{"formula": "Li4Pr2InBiO8", "sg": "I-42m", "xc": "ML-DFT (LDA)", "rigidity modulus [GPa]": 54}
{"formula": "O₁₆Sr₂Ti₇", "sg": "R3̄, rhombohedral", "case": "La_Sr, at the allowed chemical potentials that minimize its formation energy", "xc": "ML-r²SCAN with HSE06 band edges", "remark": "further charges may be stable", "formation energy for EF in the middle of the band gap [eV]": -1.52}
{"formula": "R-3m Bi2Se3(0001) on P-3m1 Ge2Sb2Te5(0001)", "xc": "ML-r²SCAN+rVV10", "remark": "this method failed a lab check", "work of separation W_sep [J m⁻²]": 0.30}
{"formula": "Ac₂Ho₄O₄Se₂Te₃", "sg": "P4̄2₁c, tetragonal", "xc": "ML-r²SCANh", "static dielectric constant": 19.8}
{"formula": "amorphous (HfO₂)₀.₇₄(TiO₂)₀.₂₆", "xc": "ML-r²SCAN+rVV10", "remark": "a learned potential made the glass", "formation energy relative to the pure elements [eV/atom]": -3.63}
{"formula": "Li4KO", "sg": "P4/nmm", "xc": "ML-DFT (r2SCAN)", "bulk modulus B0 [GPa]": 15.1}
{"formula": "KLi2Te", "sg": "P-3m1", "xc": "ML-r²SCAN+rVV10", "bulk modulus B0 [GPa]": 12.9}
{"formula": "amorphous Ge38Se49S13", "xc": "ML-r²SCAN+rVV10", "remark": "a learned potential made the glass", "elastic modulus (E) [GPa]": 20.8}